Machine-learning estimates, not calculations

[ML-predicted r2SCAN] Al2O3 [R-3c], +1 state of mobile interstitial P, corundum: migration barrier = 1.94 eV
[ML-r2SCAN] CdTe, Ge_Cd with a neighbouring V_Cd in charge state 0, zinc-blende: hopping barrier for long-range diffusion = 1.86 eV